These calculated values have been blurred a little, so none is exact.

Modelling Si on Al's site next to a vacancy of Al in zinc-blende AlAs (F-43m) (remark: Si_Al–v_Al can rearrange into a lower defect; v_Al can rearrange into a lower defect) with approximate r2SCAN meta-GGA, one finds that the binding energy Eb (positive = bound) for (Si_Al-V_Al) (q = -1) from Si_Al (q = +1) + V_Al (q = -2) is 0.88 eV.
As for Zr_Al in sapphire (Al₂O₃), the charge-state transition level (0/-) referenced to the VBM with approximate PBE0 comes out at about 7.41 eV.
The table lists the approximate r2SCAN+rVV10 with HSE06 band edges CBO (BiOBr − BaSrTi₂O₆) for tetragonal BiOBr(001) on tetragonal BaSrTi₂O₆(110) [perovskite (100)] as -1.88 eV.
With exchange and correlation described by approximate HSE06 + SOC, the bulk-to-site segregation energy for the Se-doped a-Ti₀.₅₀(Si,Ge)0.50/Si₀.₅Ge₀.₅ contact (wide sample 3, dopant on Si site 3 in plane 5, coordination: 1 Ge + 3 Si) is -0.82 eV.
The binding energy Eb (positive = bound) for Fermi level at the host's own trapped hole's level for F on O's site next to La on Zr's site in HfZrO4 (Pc, an ordered alloy) (remark: the host may rearrange around La_Zr(+2)), according to approximate HSE06 hybrid DFT, is about -0.1 eV.
The entry for the Ge-site P impurity in an a-Ti₀.₃₃(Si,Ge)0.67 film contacting Si₀.₅Ge₀.₅ (site 7 of sample 1, coordination shell of 4 Ti and 2 Ge) records the approximate HSE06 + SOC ΦBn shift as 0.1 eV.
With the approximate r2SCAN (VASP, relaxed, force limit: 0.01) functional, the bulk-to-site segregation energy for substitutional Sb on Si site 1 of plane 2, with 4 Si nearest neighbors, in sample 4 of an amorphous Co₀.₅₀Si₀.₅₀ contact to Si works out to -0.89 eV.
Q: What is the approximate r2SCAN meta-GGA E_f^vac for V_Ru-mediated Mo_Ru diffusion in hcp Ru? A: about 2.5 eV.
For a nearest-neighbor V_Hf–V_O pair in monoclinic HfO₂ (remark: the host may rearrange around v_Hf–v_O(0)), the metastable charge-state transition level (0/-) referenced to the VBM at the approximate HSE06 hybrid DFT level of theory is 1.82 eV.
With exchange and correlation described by approximate HSE06 + SOC, the bulk-to-site segregation energy for B in a void of the film (site 3, with 3 Ti, 3 Ge and 1 Si as neighbours) at a contact of amorphous Ti0.50(Si,Ge)0.50 on Si0.5Ge0.5, sample 3 is -1.27 eV.
